Estimates for ideal, clean interfaces

| crystal | theory | remark | result |
|---|---|---|---|
| hexagonal Ru₇B₃(112̄0) deposited on rutile RuO₂(100) | estimated r2SCAN+rVV10 | - | ideal work of separation (W_sep) 3.38 J/m2 |
| hexagonal InN(112̄0) deposited on rock-salt MgO(100) | estimated r2SCAN+rVV10 | - | ideal work of separation (W_sep) 0.95 J/m2 |
| Fm-3m Ca(110) on Amm2 BaTiO3(100) | estimated r2SCAN+rVV10 | this method failed a lab check: work of separation | ideal work of separation (W_sep) 2.38 J/m2 |
| cubic Yb(100) deposited on hexagonal ZrB₂(112̄0) | estimated r2SCAN+rVV10 | - | ideal work of separation (W_sep) 2.4 J/m2 |
| Ni(111) deposited on WSi-terminated W₅Si₃(110) | estimated r2SCAN+rVV10 | this method has passed no lab check, and failed one on pairs that react | separation work 4.57 J/m2 |
| rhombohedral InGaZnO₄(112̄0) deposited on trigonal CaI₂(0001) | estimated r2SCAN+rVV10 | - | ideal work of separation (W_sep) 0.34 J/m2 |
| tetragonal TiAl₃(001) deposited on α-Pt₂Si(112) | estimated r2SCAN+rVV10 | - | ideal work of separation (W_sep) 3.57 J/m2 |
| hexagonal Ru(0001) deposited on hexagonal Sc₅Ge₃(0001) | estimated r2SCAN+rVV10 | - | ideal work of separation (W_sep) 3.45 J/m2 |
| R-3m KNdTe2(10-14) on Pnma Ca2Sn(100) | estimated r2SCAN+rVV10 | - | ideal work of separation (W_sep) 0.77 J/m2 |
| P63/mmc Mg(10-10) on Pmn21 WTe2(001) | estimated r2SCAN+rVV10 | - | ideal work of separation (W_sep) 0.57 J/m2 |
| Nb(110) on LaInO3(100) (orthorhombic perovskite structure) | estimated r2SCAN+rVV10 | this method failed a lab check: a work of adhesion's change between two substrates | separation work 3 J/m2 |
| CuPd(110) deposited on NbC(001) | estimated r2SCAN+rVV10 | this method has passed no lab check, and failed one on pairs that react | separation work 2.68 J/m2 |